| Formula | Symmetry | Method | Direct absorption coefficient at 589 nm [per μm] |
|---|---|---|---|
| K3TlBr6 | P21/c | ML-r²SCAN+rVV10 shifted to the HSE06 gap | 0.0 |